InxGa1−xAs (x = 0.1875)/In0.5Ga0.5As0.1875P0.8125 heterostructure grown on InP(001) by ML-HSE06 + spin-orbit coupling (remark: this method failed a lab check) => valence band offset (first layer relative to the second layer) 0.30 eV
InxGa1−xSb (x = 0.1875)/InxGa1−xSb (x = 0.5625) heterostructure grown on GaSb(001) by ML-HSE06 + spin-orbit coupling (remark: this method failed a lab check) => valence band offset (first layer relative to the second layer) -0.12 eV
In0.8125Ga0.1875As0.9375Sb0.0625/HgxMg1−xS (x = 0.6875) heterostructure grown on GaSb(001) by ML-HSE06 + spin-orbit coupling (remark: this method failed a lab check) => valence band offset (first layer relative to the second layer) 0.82 eV
CdSe/In0.5Ga0.5As0.6875P0.3125 heterostructure grown on InP(110) by ML-HSE06 + spin-orbit coupling (remark: this method failed a lab check) => valence band offset (first layer relative to the second layer) -0.60 eV
GaAs/In0.0625Al0.875Ga0.0625As heterostructure grown on GaAs(001) by ML-HSE06 + spin-orbit coupling (remark: this method failed a lab check) => valence band offset (first layer relative to the second layer) 0.47 eV
AlxGa1−xN (x = 0.375)/InxAl1−xN (x = 0.0625) heterostructure grown on GaN(0001) by ML-HSE06 + spin-orbit coupling (remark: this method failed a lab check) => valence band offset (first layer relative to the second layer) 0.27 eV
In0.375Al0.0625Ga0.5625P/In0.25Al0.3125Ga0.4375As heterostructure grown on GaAs(001) by ML-HSE06 + spin-orbit coupling (remark: this method failed a lab check) => valence band offset (first layer relative to the second layer) -0.41 eV
AlxGa1−xSb (x = 0.875)/InxGa1−xSb (x = 0.625) heterostructure grown on InP0.8125Sb0.1875(001) by ML-HSE06 + spin-orbit coupling (remark: this method failed a lab check) => valence band offset (first layer relative to the second layer) -0.58 eV